Machine-learning estimates, not calculations

TiIr₃(110) with a DyH₂(111) overlayer by ML-estimated r²SCAN+rVV10 -> separation work 3.33 J/m²
Ag(111) on PbWO4(101) (scheelite structure) by ML-estimated r²SCAN+rVV10 (remark: this method failed a lab check: a work of adhesion's change between two substrates) -> ideal work of separation (W_sep) 0.54 J/m²
P63/mmc NiSb(10-10) on F-43m AlP(110) by ML-estimated r²SCAN+rVV10 (remark: this method failed a lab check: work of separation) -> separation work 0.84 J/m²
Pnma CaZrO3(001) on Fd-3m ZnAl2O4(110) by ML-estimated r²SCAN+rVV10 -> separation work 2.87 J/m²
TiO₂(110) (P4₂/mnm) with a GaGeTe(0001) overlayer by ML-estimated r²SCAN+rVV10 -> separation work 0.18 J/m²
Ti₂GaN(0001) with a NiAl(110) overlayer by ML-estimated r²SCAN+rVV10 -> separation work 4.4 J/m²
Pt₂Si(101) with a Ni(100) overlayer by ML-estimated r²SCAN+rVV10 -> separation work 3.34 J/m²
Hf₃Si₂(110) with a Nb₅N₆(101̄2) overlayer by ML-estimated r²SCAN+rVV10 -> separation work 3.88 J/m²
I4/mmm NbGa3(001) on P4/nmm BiOI(001) by ML-estimated r²SCAN+rVV10 (remark: this method failed a lab check: work of separation) -> separation work 0.44 J/m²
InN(101̄0) with a LaOS(110) overlayer by ML-estimated r²SCAN+rVV10 -> separation work 1.53 J/m²
Rb₂PtCl₆(111) with a Fe(110) overlayer by ML-estimated r²SCAN+rVV10 (remark: this method failed a lab check: work of separation) -> separation work 1.06 J/m²
SrMg₂N₂(0001) with an Ir₄Si₅(100) overlayer by ML-estimated r²SCAN+rVV10 (remark: this method failed a lab check: work of separation) -> separation work 2.51 J/m²
hexagonal NbN(101̄0) with an Ag₃Sn(001) overlayer by ML-estimated r²SCAN+rVV10 -> separation work 1.15 J/m²
Na₂S₅(011) with a Zr₅Te₄(110) overlayer by ML-estimated r²SCAN+rVV10 (remark: this method failed a lab check: work of separation) -> separation work 0.8 J/m²
P63/mmc MoTe2(0001) on I4/mmm Ba2ZnN2(101) by ML-estimated r²SCAN+rVV10 -> separation work 0.41 J/m²
Mo₃Te₄(101̄1) with a cubic TaN(100) overlayer by ML-estimated r²SCAN+rVV10 -> separation work 1.47 J/m²
KAgO(110) with a FePd(101) overlayer by ML-estimated r²SCAN+rVV10 (remark: this method failed a lab check: work of separation) -> separation work 0.79 J/m²
Ca₂Si(100) with a hexagonal BN(0001) overlayer by ML-estimated r²SCAN+rVV10 -> separation work 0.33 J/m²
OsSb₂(110) with a K₂O(110) overlayer by ML-estimated r²SCAN+rVV10 -> separation work 1.17 J/m²
F-43m ZnSe(100) on Fd-3m ZnAl2O4(100) by ML-estimated r²SCAN+rVV10 -> separation work 1.91 J/m²
TiSi(210) with a Cu(110) overlayer by ML-estimated r²SCAN+rVV10 -> separation work 2.74 J/m²
PrHg(100) with a NdZn(100) overlayer by ML-estimated r²SCAN+rVV10 -> separation work 2.87 J/m²
Cs(110) with a ThN(100) overlayer by ML-estimated r²SCAN+rVV10 -> separation work 0.33 J/m²
R-3m HgIn(01-12) on P21/m PbTi3O7(001) by ML-estimated r²SCAN+rVV10 (remark: this method failed a lab check: work of separation) -> separation work 0.69 J/m²